Estimates, from a fitted model

# ML-estimated resistivity [μΩ-cm]; ML-estimated thermal conductivity [W/mK]; ML-estimated volume per atom [Å³]; ML-estimated modulus of elasticity [gigapascals]
Hf0.8Sc0.2FeSi 172, 4.33, 14.65, 250
SmVAs3 169, 4.62, 19.28, 130
PrFe4In12 96, 8.7, 20.8, 110
NbV2 81, 14.2, 15.34, 110
Li5Ca3N 13.4, 57, 24.6, 22
NiCd2 10.4, 72, 18.07, 80
TaGaFe5Ni3 64, 14.7, 12.40, 190
Hf0.02Zr0.98B2 8.5, 120, 10.19, 519
Ti2Te2N (space group #166) 149, 7.1, 19.43, 78
NdGa4Ge2Au 60, 13.8, 19.74, 90
Hf4Rh2Te 265, 2.93, 19.65, 120
SnRh3 41.6, 21.2, 15.06, 210
LuRh2B2C (space group #139) 43.6, 23.7, 11.85, 170
CdMoPt 36.5, 24.6, 16.84, 180
DyMn4P12 (space group #204) 254, 6.4, 14.36, 250
Zr2V3Ni (space group Fd-3m) 104, 9.5, 16.26, 110
Sr3Ir4Au13 39.5, 19.7, 19.22, 120
Mo3Pt7 22.6, 36.0, 14.95, 350
Pr2MgPt2 66, 12.4, 23.2, 80
TeSiRu2 79, 11.7, 16.46, 150
Ta11Ge8 (space group #62) 142, 8.1, 16.52, 260
Mn0.8Hf0.2As0.968 252, 5.4, 16.85, 130
TaEuTe3 361, 0.94, 29.9, 45
YbP2Pt4 101, 9.0, 16.03, 130
GdO 75, 16.0, 14.79, 200
CrCoNiSi 84, 14.6, 11.28, 240
Tm2GeC 64, 14.6, 19.13, 160
Nd21Mn8In7Os12 153, 1.96, 23.5, 90
RbEu 59, 4.64, 62.6, 7.5
Ce3In0.95Sc0.05O0.87 73, 6.1, 25.6, 90
NdB2Rh2C 61, 18.9, 12.57, 160
CoGe2 24.1, 33.5, 14.39, 180